Formula & Symmetry & Functional & Result \\
\hline
CdTeSe & P4/n & ML-r²SCAN+rVV10 & energy of formation -0.3 eV per atom \\
SnPd$_{2}$U$_{2}$ & P4/mbm & ML-r²SCAN & bulk modulus 97 GPa \\